{"formula": "barium iridium hydride BaIrH9", "sg": "Cmcm", "xc": "ML-DFT (r2SCAN)", "polaron binding energy E_pol (electron) [meV]": 100}
{"formula": "PoO2 (polonium dioxide)", "sg": "Pbca", "xc": "ML-r2SCAN+rVV10 shifted to the HSE06 gap", "refractive index along the c axis at 589 nm": 2.5}